CuGa3P2Se2 (#115) (temperature: 300 K) was studied in ML-r2SCAN meta-GGA, where its isotopically pure lattice thermal conductivity equals 11.9 W/(m K).
Within ML-r2SCAN meta-GGA, the (01-12) surface plane of NaHf2Te3 (#164) is found to have a vacuum work function of 3.53 eV.
RbPb2IO6 (#14) was studied in ML-r2SCAN meta-GGA, where its ε∞ (r2SCAN) equals 4.09.
Within ML-r²SCAN+rVV10, KBiCdBr6 (#8) is found to have a me* of 1.07 m0.
K2BeSiS4 (#5) was studied in ML-HSE06 hybrid DFT, where its ε_inf equals 3.66.
amorphous Cu77Ni6Si6W11 was studied in ML-r2SCAN meta-GGA (remark: a learned potential made the glass), where its per-atom formation energy equals 0.16 eV per atom.
Ba7Ta4MoO20 (#156) was studied in ML-r2SCAN meta-GGA, where its hole eff. mass equals 6.3 m0.
Within ML-r2SCAN meta-GGA, the (1 0 2) surface plane of ScTi2N3 (#62) is found to have a vacuum work function of 2.42 eV.
Within ML-r2SCAN meta-GGA, the (1 0 2) surface plane of TiPd2Zn3 (#123) is found to have a vacuum work function of 4.35 eV.
The (10-12) surface plane of HgZr2Hf2N3 (#194) was studied in ML-DFT-LDA, where its γ_surf equals 2.13 J/m².
a Hf3Ba gate electrode on Al2O3 was studied in ML-r2SCAN meta-GGA (remark: a learned potential made the glass; this method failed a lab check), where its effective work function of the metal on the dielectric equals 3.24 eV.
ScSb on a GaP(001) substrate was studied in ML-r²SCAN with HSE06 band edges (remark: this method failed a lab check), where its electron injection barrier equals 1.00 eV.